# Machine-learning estimates for materials that may not exist (not calculations)

- 1L phosphorene on a NbS₂ electrode: ML-r²SCAN+rVV10 unrelaxed work of separation 0.36 J/m²